A machine-learned model estimated all of the following values to approximate the stated functional; they are not calculations or measurements. Some random noise has been added.

We consider an interstitial Zr atom at the interface between Mo (bcc) and Si(001) (remark: an idealized interface), for which the ML-r2SCAN minimum segregation energy (interface minus semiconductor interior, at the most favourable site) is about -2.1 eV.
If ML-r2SCAN is used for Cu at an interstitial site at the interface of Si(111) with an overlayer of CrGe (remark: an idealized interface), the resulting energy of segregation (dopant at the optimal interface site minus dopant in the semiconductor) is -0.83 eV.
In the case of one Ta atom in an interstitial position where Re (hcp) meets Si(111) (remark: an idealized interface), the segregation energy (energy change on moving the dopant from inside the semiconductor to its most stable interface site) from ML-r2SCAN is about -2.0 eV.
If ML-r2SCAN is used for the PdAs2/Si(001) interface with Mo at an interstitial site (remark: an idealized interface), the resulting segregation energy (dopant energy at the best interface site minus that inside the semiconductor) is about -1.6 eV.
ML-r2SCAN | interstitial N in the interfacial region of Hf3Ge2/Ge(110) (remark: an idealized interface) | segregation energy (best interface site versus semiconductor bulk, negative values favour pile-up) | -4.6 eV
The ML-r2SCAN dopant segregation energy for an extra Nb atom between lattice sites in the interfacial region of LaGe/Si(110) (remark: an idealized interface) is about -2.7 eV.
Modelling the PtGe2/Ge(111) interface with Bi occupying one Ge site (remark: an idealized interface) with ML-r2SCAN, one finds that the segregation energy (minimum dopant energy over interface sites minus its energy within the semiconductor) is about -1.6 eV.
